Ni migration by the interstitial mechanism in LaZn2Ni9 (R-3m) (path: the easiest) was studied in ML-r2SCAN on a learned potential's paths, where its E_mig equals 0.61 eV.

Sn migration by the vacancy mechanism in BiSnO2Cl (Cmcm) (charge: 3, path: the easiest) was studied in ML-HSE06 on a learned potential's paths, where its E_mig equals 1.57 eV.

Within ML-r2SCAN+rVV10 on a learned potential's paths, F vacancy (V_F) diffusion in triclinic Rb4Tc4TeSe7F4 (P1) (ion charge: -1, path: the easiest) is found to have an E_mig of 0.87 eV.

O vacancy (V_O) diffusion in triclinic trimanganese bis(orthophosphate) (Mn3(PO4)2) (P-1) (ion charge: -2, path: the easiest) was studied in ML-r2SCAN+U on a learned potential's paths, where its E_mig equals 0.68 eV.

Ba hopping between interstitial positions in orthorhombic barium metatantalate (BaTa2O6) (Pbam) (ion charge: 2, path: the easiest) was studied in ML-HSE06 on a learned potential's paths, where its E_mig equals 3.27 eV.

Mg hopping between interstitial positions in rhombohedral HgMgSe2 (R3m) (ion charge: 2, path: the easiest) was studied in ML-HSE06 on a learned potential's paths, where its E_mig equals 0.69 eV.

Na migration by the interstitial mechanism in NaGaO2 (R-3m) (charge: 1, path: the easiest) was studied in ML-r2SCAN on a learned potential's paths, where its E_mig equals 0.21 eV.

Ni migration by the interstitial mechanism in Rb4Co2NiBr10 (Ccc2) (charge: 2, path: the easiest) was studied in ML-r2SCAN+U+rVV10 on a learned potential's paths, where its E_mig equals 0.86 eV.

Within ML-r2SCAN on a learned potential's paths, Ta vacancy (V_Ta) diffusion in cubic TiTa3 (Fm-3m) (path: the easiest) is found to have an E_mig of 0.89 eV.

Within ML-HSE06 on a learned potential's paths, Mn vacancy (V_Mn) diffusion in monoclinic Ag2ZnMnO4 (P2/m) (ion charge: 2, path: the easiest) is found to have an E_mig of 1.81 eV.

Gd vacancy (V_Gd) diffusion in gadolinium ferrite perovskite (ion charge: 3, path: the easiest) was studied in ML-r2SCAN on a learned potential's paths, where its E_mig equals 3.43 eV.

Cs vacancy (V_Cs) diffusion in tetragonal caesium uranate (Cs2UO4) (I4/mmm) (ion charge: 1, path: the easiest) was studied in ML-HSE06 on a learned potential's paths, where its E_mig equals 0.93 eV.